Estimates for ideal, clean interfaces

At the surrogate r2SCAN+rVV10 level, Pnma PdGe(011) on Pm-3m CoAl(100) shows an interfacial work of separation of 3.84 J/m2.
According to surrogate r2SCAN+rVV10, Co(0001)/AlF3(10−10) (remark: this method failed a lab check: a work of adhesion's change between two substrates) has an interfacial work of separation of 0.72 J/m2.
At the surrogate r2SCAN+rVV10 level, the tetragonal PdHg(101)/rhombohedral Sr2NBr(10-11) interface (remark: this method failed a lab check: work of separation) shows an interfacial work of separation of 0.74 J/m2.
At the surrogate r2SCAN+rVV10 level, the tetragonal Hf2Ge(211)/L10 MnPt(001) interface shows an interfacial work of separation of 3.61 J/m2.
At the surrogate r2SCAN+rVV10 level, Re(0001) on MoSi2(110) (molybdenum disilicide structure) (remark: this method has passed no lab check, and failed one on pairs that react) shows an interfacial work of separation of 4.69 J/m2.
At the surrogate r2SCAN+rVV10 level, the orthorhombic Pd3S(111)/bcc Li(110) interface shows an interfacial work of separation of 2.7 J/m2.
At the surrogate r2SCAN+rVV10 level, the marcasite-type CuSe2(101)/tetragonal NbAs(001) interface shows an interfacial work of separation of 3.67 J/m2.
At the surrogate r2SCAN+rVV10 level, CuPd(110)/CaO(001) (remark: this method failed a lab check: a work of adhesion's change between two substrates) shows an interfacial work of separation of 1.11 J/m2.
According to surrogate r2SCAN+rVV10, the cubic YIr2(100)/β-NaN3(01-12) interface (remark: this method failed a lab check: work of separation) has an interfacial work of separation of 0.98 J/m2.
At the surrogate r2SCAN+rVV10 level, Pnma PdGe(111) on P63/mmc Mg(0001) shows an interfacial work of separation of 2.08 J/m2.
According to surrogate r2SCAN+rVV10, Fd-3m HfMo2(100) on Pnma Cr3C2(001) has an interfacial work of separation of 5.24 J/m2.
At the surrogate r2SCAN+rVV10 level, the TiO2(100) (P4_2/mnm)/rhombohedral LiCoO2(0001) interface shows an interfacial work of separation of 0.75 J/m2.
At the surrogate r2SCAN+rVV10 level, Cmce BaB2Se6(001) on C2/c LaNbO4(110) shows an interfacial work of separation of 0.44 J/m2.
At the surrogate r2SCAN+rVV10 level, Pnma TiSi(001) on Fd-3m YRh2(110) shows an interfacial work of separation of 3.68 J/m2.
According to surrogate r2SCAN+rVV10, the tetragonal KInTe2(110)/cubic BAs(110) interface has an interfacial work of separation of 0.63 J/m2.
According to surrogate r2SCAN+rVV10, Tl(0001)/CoSi2(111) (remark: this method has passed no lab check, and failed one on pairs that react) has an interfacial work of separation of 1.5 J/m2.
According to surrogate r2SCAN+rVV10, Fm-3m PaN(111) on Fm-3m MgO(100) (remark: this method failed a lab check: work of separation) has an interfacial work of separation of 1.11 J/m2.
According to surrogate r2SCAN+rVV10, the monoclinic MoO2(10-1)/cubic YPd3(110) interface has an interfacial work of separation of 1.84 J/m2.
According to surrogate r2SCAN+rVV10, R-3m La2GeI2(0001) on Fm-3m BaO(100) has an interfacial work of separation of 0.31 J/m2.
According to surrogate r2SCAN+rVV10, the hexagonal Ru7B3(10-10)/tetragonal Na2HgO2(001) interface (remark: this method failed a lab check: work of separation) has an interfacial work of separation of 0.98 J/m2.
At the surrogate r2SCAN+rVV10 level, the L12 Ni3Si(100)/orthorhombic CaAg(111) interface shows an interfacial work of separation of 2.84 J/m2.
At the surrogate r2SCAN+rVV10 level, the monoclinic TaSe3(001)/L12 NbRh3(111) interface shows an interfacial work of separation of 2.19 J/m2.
According to surrogate r2SCAN+rVV10, the TiSi2(001) (Cmcm)/AlB2-type YbSi2(11-21) interface has an interfacial work of separation of 2.12 J/m2.
According to surrogate r2SCAN+rVV10, Cmcm ZrGe2(010) on Pm-3m PbTiO3(100) (remark: this method failed a lab check: work of separation) has an interfacial work of separation of 2.57 J/m2.